Rough figures, taken from calculations and perturbed at random

Formula & Case & Functional & Result \\
\hline
α-Al2O3 & Mg on the Al site beside a Hf atom occupying an Al site & approximate HSE06 & 0/-1 level, VBM-referenced 7.34 eV \\
4H-SiC & As_Si-N_C pair & approximate HSE06 & thermodynamic +1/0 level above the valence band 2.14 eV \\